Formula & Symmetry & System & Theory & Remark & Result \\
\hline
Sr2RuO5 & P4/mcc & - & ML-DFT-r2SCAN & - & Fermi-level spin polarization magnitude 3.5 % \\
La2ScAu3Sn4 & P-4m2 & - & ML-DFT-r2SCAN & - & reflectivity for light of wavelength 650 nm 54.0 % \\
Mg4Pd5Au & P4/mmm & - & ML-DFT-r2SCAN & - & inverse volume compressibility 117 GPa \\
Sr5Nb2FeCoO13 & Cm & - & ML-r2SCAN+U & - & highest magnetic moment on any atom 3.87 μB \\
ZrPd6Li & I4 & - & ML-DFT-r2SCAN & - & longitudinal wave speed cL 4.72 km/s \\
Cd2HgS3 & P2/c & - & ML-HSEsol & - & theoretical density 6.11 g/cm³ \\
Pd8In2P & P4/mmm & - & ML-DFT-r2SCAN & - & ε2^inter(5 eV) 5.47 \\
CuMg2DyN6 & P1 & - & ML-DFT-r2SCAN & - & spin-orbit-corrected cohesive energy E_coh 4.58 eV atom⁻¹ \\
LaW2B2C & I4/mmm & - & ML-DFT-r2SCAN & - & ρλ product along the least favorable axis 28.7 ×10⁻¹⁶ Ω m² \\
NaSi & I41/acd & - & ML-r2SCAN shifted to the HSE06 gap & - & photon energy hν at the 1 per micron onset of direct absorption 1.75 eV \\
TiNi4Rh & F-43m & - & ML-DFT-r2SCAN & - & C44 116.5 GPa \\
Hf7TiO16 & P1 & - & ML-DFT-r2SCAN & - & universal anisotropy factor AU 0.63 \\
SrSc2TiN4 & Cmcm & - & ML-DFT-r2SCAN & - & C66 89.4 GPa \\
Sb5TaS4 & Immm & - & ML-DFT-r2SCAN & - & square root of the mean-square Fermi velocity 6.62 ×10⁵ m/s \\
NaSr3SbO6 & R-3c & - & ML-DFT-r2SCAN & - & frequency of the strongest IR mode 382 cm⁻¹ \\
ZnIn2(BO3)2 & P-1 & at 300 K & ML-DFT-r2SCAN & - & median phonon mean free path for heat conduction 17.6 nm \\
CuV3O10 & P-4m2 & - & ML-DFT-r2SCAN & - & energy width of the spin-wave spectrum 87 meV \\
ZrNiP & P4/nmm & - & ML-DFT-r2SCAN & - & energy width of the spin-wave spectrum 300 meV \\
Ni4ScMg & P4/mmm & - & ML-DFT-r2SCAN & - & reflectivity for light of wavelength 650 nm 62.3 % \\
NaAg2PS4 & I-42m & S-on-P antisite defect, in the growth that favours it most & ML-r2SCAN+rVV10 with HSE06 band edges & further charges may be stable & defect formation energy of the 0 charge state for EF at the valence band edge 1.96 eV \\
WNi5Ga6 & Immm & - & ML-DFT-r2SCAN & - & figure of merit ρλ along the optimal transport axis 11.9 ×10⁻¹⁶ Ω m² \\
Y6Cu2Ga & Immm & - & ML-DFT-r2SCAN & - & energy width of the spin-wave spectrum 78 meV \\
Hg0.375Cd0.4375Mg0.1875S0.5625Se0.25Te0.1875/InGaAs (In content 31.25%) heterojunction (substrate: In0.4375Al0.5625Sb(001)) & - & - & ML-HSE06 with spin–orbit coupling & - & estimated energy gap of the second layer 0.140 eV \\
BaNi3(P2O7)2 & P6_3/mmc & - & ML-r2SCAN+U and HSE06 & - & lattice contribution to the permittivity ε_latt 4.39 \\
Na2AlTaO5 & Pnma & - & ML-r2SCAN shifted to the HSE06 gap & - & Vd 38.0 \\
Sr2ScAlSe5 & Cmc2_1 & - & ML-DFT-r2SCAN & - & polaronic binding energy of a conduction electron 52 meV \\
CsNaGdVO5 & P4/nmm & - & ML-DFT-r2SCAN & - & inverse volume compressibility 68 GPa \\
SiBCP & Pmm2 & at 300 K & ML-DFT-r2SCAN & - & 100 × κC/(κP + κC) 0.0 \\
CoNi3Ge2 & P2_1/m & - & ML-r2SCAN+rVV10 & - & Fermi-level spin polarization magnitude 0.5 % \\
H3P4 & Fdd2 & - & ML-r2SCAN+rVV10 & - & T_Debye 245 K \\
BaGe3MnRu3O12 & R-3 & neutral O vacancy & ML-DFT-r2SCAN & - & total magnetic moment change ΔM upon vacancy formation 0.006 μB \\
FrNaLa5Al4In & P6_3/mmc & - & ML-DFT-r2SCAN & - & reflectivity for light of wavelength 450 nm 56.1 % \\